# ML estimates for materials that may not exist (not first-principles results)

| compound | symmetry | case | functional | remark | result |
|---|---|---|---|---|---|
| Bi2 Fe3 Pt1 Zr2 | P-4m2 | - | ML-r2SCAN meta-GGA | - | Drude plasma frequency 2.12 eV |
| non-crystalline zirconium silicon germanium titanium oxide (Si/(Zr+Si+Ge+Ti) = 0.33, Ge/(Zr+Si+Ge+Ti) = 0.18, Ti/(Zr+Si+Ge+Ti) = 0.12) | - | - | ML-r2SCAN+rVV10 | a learned potential made the glass | mass per unit volume 3.86 g cm⁻³ |
| Mg2HgSe2S | P1 | (110) surface | ML-r2SCAN meta-GGA | - | VBM depth below vacuum 6.38 eV |
| 1L-SnSe2/Pt (100) interface | - | - | ML-r2SCAN+rVV10 | - | energy per unit area to separate the interface into unrelaxed slabs 3.19 J m⁻² |